Machine-learning estimates for real and hypothetical materials (not first-principles results).

Crystal	Theory	Density [g/cm³]
melt-quenched amorphous 51SiO2–29MgO–20TiO2 (mol%)	an ML model of a learned potential	2.73
melt-quenched amorphous 48.1Ta2O5–40SiO2–11.9TiO2 (mol%)	an ML model of a learned potential	5.22
amorphous Si80Sr20 oxide	an ML model of a learned potential	2.69
melt-quenched amorphous 35.1Al2O3–55.4MgO–9.5SiO2 (mol%)	an ML model of a learned potential	2.83
melt-quenched amorphous Te14Ta7Se79	an ML model of a learned potential	4.58
melt-quenched amorphous Si0.53Al0.43Ti0.04O1.233N0.368	an ML model of a learned potential	2.70
melt-quenched amorphous Si0.59Y0.3Sc0.11O1.154N0.427	an ML model of a learned potential	3.60
melt-quenched amorphous Ge52Si6As33Se9	an ML model of a learned potential	4.73
amorphous Si13Ga4Se66Te17	an ML model of a learned potential	4.12
melt-quenched amorphous La0.57Y0.43O0.797N0.468	an ML model of a learned potential	5.30
amorphous Si53La47 oxynitride with 40% N	an ML model of a learned potential	4.79
melt-quenched amorphous Ga36Ge7Se52Te5	an ML model of a learned potential	4.58
melt-quenched amorphous Ge15Sb15Al4Se50Te16	an ML model of a learned potential	4.70
amorphous Si98Sc2 oxynitride with 15% N	an ML model of a learned potential	2.39
amorphous Se88Ta12 oxynitride with 35% N	an ML model of a learned potential	4.29
amorphous Al78Si17Ti5 oxide	an ML model of a learned potential	2.83
amorphous Si63Nd30Mg7 oxide	an ML model of a learned potential	3.63
melt-quenched amorphous 77.6GeO2–17.6Sc2O3–4.7TiO2 (mol%)	an ML model of a learned potential	3.63
melt-quenched amorphous As34Si10Se39Ge17	an ML model of a learned potential	4.11
amorphous S70Y18Ta12 oxide	an ML model of a learned potential	3.68
melt-quenched amorphous As35Sb19Si11Te35	an ML model of a learned potential	5.19
melt-quenched amorphous 82SiO2–18ZrO2 (mol%)	an ML model of a learned potential	2.60
melt-quenched amorphous Ga24Ge9Si15S52	an ML model of a learned potential	2.88
melt-quenched amorphous As13Se33S54	an ML model of a learned potential	2.99
melt-quenched amorphous 53.7SiO2–22Al2O3–24.4MgO (mol%)	an ML model of a learned potential	2.55
amorphous Al67La17Ti10Si6 oxide	an ML model of a learned potential	3.74
amorphous Se42Ta40Sc18 oxide	an ML model of a learned potential	5.03
melt-quenched amorphous Mg0.82Y0.18O0.545N0.363	an ML model of a learned potential	3.45
melt-quenched amorphous Ge17Ga34Si5Te33S11	an ML model of a learned potential	4.74
amorphous Ge24Sb7Si8Se52S9	an ML model of a learned potential	4.05
melt-quenched amorphous Al0.53Ge0.47O1.116N0.413	an ML model of a learned potential	3.51
melt-quenched amorphous Ge18Sb15Te67	an ML model of a learned potential	5.67